Predictions of a model fitted to DFT for known or invented materials.

Calculations on La2Pd5Bi2In (P4/mbm) with ML-r²SCAN yield a width of hyperbolic range of 0.00 eV. With ML-r²SCAN, we obtain for MnRu3 (Pm-3m) a magnetisation of 0.16 T. Calculations on Sc3AlO (Cmmm) with ML-r²SCAN yield a resistivity times mean free path along best axis of 18 ×10⁻¹⁶ Ω m². With ML-r²SCAN, we obtain for Al4Re9Mo3 (P-62m) a states at Fermi level of 0.50 per eV per atom. With ML-r²SCAN, we obtain for YFeRh (Imma) a least unscreened plasma energy over polarisations of 3.6 eV. Calculations on Ti6OsSi (Pm-3) with ML-r²SCAN yield a least unscreened plasma energy over polarisations of 2.4 eV. Calculations on CaPdPb (P-62m) with ML-r²SCAN yield a rms Fermi velocity of 5.1 ×10⁵ m/s. Calculations on MoV2Ni5 (Fmm2) with ML-r²SCAN yield an elastic constant (C44) of 88 GPa. Calculations on YMn10AlIr3W6 (R-3m) with ML-r²SCAN yield a Debye temperature of 383 K. With ML-r²SCAN+U, we obtain for CaMnTeO6 (P312) (at 300 K) a tunnelling percent of conductivity of 1. With ML-r²SCAN, we obtain for DyNb4Cu2Ge2Pd2C2 (Pmm2) a states at the Fermi level of 0.42 per eV per atom. Calculations on Cu10Os4Ru5Rh5 (Pmm2) with ML-r²SCAN yield a lowest plasma frequency of 2.3 eV. Calculations on SrBe3Te4 (Pmn21) with ML-DD-r²SCANH with spin-orbit coupling yield an excess of the least direct gap over the band gap by DD-r2SCANH of 0.01 eV. With ML-r²SCAN, we obtain for In2WN2 (P-6) a states at Fermi level of 0.24 per eV per atom. With ML-r²SCAN with HSE06 band edges, we obtain for a PtBi/AlN (0001) Schottky contact (remark: this method failed a lab check) a hole barrier of 3.1 eV. With ML-r²SCAN+rVV10, we obtain for F-43m AlP(110) on P4/nmm Bi2OS2(001), fit 2 an interface dipole of 0.7 eV. With ML-r²SCAN, we obtain for Sr2PdCu2 (C2/m) a states at Fermi level of 0.43 per eV per atom. With ML-r²SCAN+rVV10, we obtain for Mg3Te2Se (Cmc21) a vibrational free energy (298 K) of -29 meV/atom. Calculations on Tl2Hg6Te4Br3Cl3 (Pbcm) with ML-r²SCAN+rVV10 shifted to the HSE06 gap yield an efficiency of an ideal solar cell 0.5 μm thick by direct absorption of 8 %. Calculations on AuGe3Te4 (R3m) with ML-r²SCAN+rVV10 yield an interband ε2 (1.5 eV) of 46. Calculations on C29H20CoN2O3P (C2) with ML-r²SCAN+rVV10 shifted to the HSE06 gap yield a birefringence at long wavelengths of 0.11. Calculations on ZnSi2B12 (Pnma) (T = 300 K) with ML-r²SCAN yield a lattice thermal conductivity in 100 nm grains of 7 W/(m K). With ML-r²SCAN+rVV10, we obtain for Na3Li(C2O4)2 (P1) a predicted gap slope with log volume of 0.9 eV. With ML-r²SCAN+rVV10, we obtain for La6Te9As9P2 (P21/m) a permittivity at 633 nm (ε2) of 14.